# Predictions of a model fitted to DFT for materials that may not exist

Calculations on melt-quenched amorphous As53Te47 with ML-r2SCAN+rVV10 (remark: a learned potential made the glass) yield a Young's modulus E of 20.4 GPa.

Calculations on a-Ti58Ni33Fe9 with ML-r²SCAN (remark: a learned potential made the glass; the modulus is about 15% above a fully relaxed glass's) yield a Young's modulus E of 103 GPa.

With ML-r2SCAN+rVV10, we obtain for a-W67Al33 (ρ = 2.506 g/cm³) (remark: a learned potential made the glass) a Young's modulus E of 238 GPa.

With ML-r2SCAN+rVV10, we obtain for amorphous Sn51B35Si14 oxide (remark: a learned potential made the glass) a Young's modulus E of 82 GPa.

With ML-r2SCAN+rVV10, we obtain for amorphous Ge33Te52Se15 (remark: a learned potential made the glass) a Young's modulus E of 20.9 GPa.

With ML-r2SCAN+rVV10, we obtain for melt-quenched amorphous TaO0.703N1.198 (remark: a learned potential made the glass) a Young's modulus E of 151 GPa.

With ML-r2SCAN+rVV10, we obtain for amorphous Sn70In23Ga7 oxide (remark: a learned potential made the glass) a Young's modulus E of 125 GPa.

Calculations on melt-quenched amorphous Ta81N19 (ρ = 2.167 g/cm³) with ML-r2SCAN+rVV10 (remark: a learned potential made the glass) yield a Young's modulus E of 199 GPa.

With ML-r2SCAN+rVV10, we obtain for melt-quenched amorphous (Ta2O5)0.389(HfO2)0.611 (remark: a learned potential made the glass) a Young's modulus E of 113 GPa.

Calculations on melt-quenched amorphous (TiO2)0.84(SiO2)0.16 with ML-r2SCAN+rVV10 (remark: a learned potential made the glass) yield a Young's modulus E of 108 GPa.

With ML-r2SCAN+rVV10, we obtain for melt-quenched amorphous Sb10Te57Se33 (remark: a learned potential made the glass) a Young's modulus E of 18.5 GPa.

Calculations on a-Ni69K31 with ML-r²SCAN (remark: a learned potential made the glass; the modulus is about 15% above a fully relaxed glass's) yield a Young's modulus E of 32.9 GPa.

Calculations on melt-quenched amorphous (HfO2)0.824(Ta2O5)0.112(Y2O3)0.065 with ML-r2SCAN+rVV10 (remark: a learned potential made the glass) yield a Young's modulus E of 137 GPa.

Calculations on melt-quenched amorphous Sb33Te21Se46 with ML-r2SCAN+rVV10 (remark: a learned potential made the glass) yield a Young's modulus E of 20.0 GPa.

Calculations on melt-quenched amorphous In12As69Te19 with ML-r2SCAN+rVV10 (remark: a learned potential made the glass) yield a Young's modulus E of 29.9 GPa.

Calculations on melt-quenched amorphous Fe47Al7B46 with ML-r²SCAN (remark: a learned potential made the glass; the modulus is about 15% above a fully relaxed glass's) yield a Young's modulus E of 228 GPa.

Calculations on amorphous La65Al22Zr8Hf5 oxide with ML-r2SCAN+rVV10 (remark: a learned potential made the glass) yield a Young's modulus E of 91 GPa.

With ML-r2SCAN+rVV10, we obtain for melt-quenched amorphous (ZrO2)0.484(HfO2)0.441(Ta2O5)0.075 (remark: a learned potential made the glass) a Young's modulus E of 137 GPa.

Calculations on melt-quenched amorphous In32Se68 with ML-r2SCAN+rVV10 (remark: a learned potential made the glass) yield a Young's modulus E of 28.8 GPa.

With ML-r2SCAN+rVV10, we obtain for melt-quenched amorphous Ge10As16Sb4Te70 (remark: a learned potential made the glass) a Young's modulus E of 19.7 GPa.

Calculations on melt-quenched amorphous (GeO2)0.633(HfO2)0.173(ZnO)0.173(Ga2O3)0.02 with ML-r2SCAN+rVV10 (remark: a learned potential made the glass) yield a Young's modulus E of 79 GPa.

With ML-r2SCAN+rVV10, we obtain for melt-quenched amorphous (SiO2)0.824(Al2O3)0.099(ZrO2)0.077 (remark: a learned potential made the glass) a Young's modulus E of 72 GPa.

With ML-r2SCAN+rVV10, we obtain for melt-quenched amorphous Ge6Sb38Te56 (remark: a learned potential made the glass) a Young's modulus E of 21.0 GPa.

With ML-r2SCAN+rVV10, we obtain for melt-quenched amorphous (Ta2O5)0.626(ZrO2)0.374 (remark: a learned potential made the glass) a Young's modulus E of 99 GPa.

Calculations on a-Fe42Ti24Al24Ta10 with ML-r²SCAN (remark: a learned potential made the glass; the modulus is about 15% above a fully relaxed glass's) yield a Young's modulus E of 126 GPa.

Calculations on melt-quenched amorphous (ZrO2)0.59(Al2O3)0.156(HfO2)0.254 with ML-r2SCAN+rVV10 (remark: a learned potential made the glass) yield a Young's modulus E of 145 GPa.

Calculations on melt-quenched amorphous (B2O3)0.406(SiO2)0.496(P2O5)0.098 with ML-r2SCAN+rVV10 (remark: a learned potential made the glass) yield a Young's modulus E of 39.4 GPa.

With ML-r2SCAN+rVV10, we obtain for amorphous Si86C14 at 2.096 g/cm³ (remark: a learned potential made the glass) a Young's modulus E of 106 GPa.

With ML-r2SCAN+rVV10, we obtain for amorphous La36Co34Nb18Ge12 oxide (remark: a learned potential made the glass) a Young's modulus E of 80 GPa.

Calculations on amorphous Ge46Al8Te23Se23 with ML-r2SCAN+rVV10 (remark: a learned potential made the glass) yield a Young's modulus E of 35.8 GPa.

Calculations on melt-quenched amorphous As43Te11Se46 with ML-r2SCAN+rVV10 (remark: a learned potential made the glass) yield a Young's modulus E of 16.0 GPa.

With ML-r2SCAN+rVV10, we obtain for amorphous Ge44Te40S16 (remark: a learned potential made the glass) a Young's modulus E of 26.9 GPa.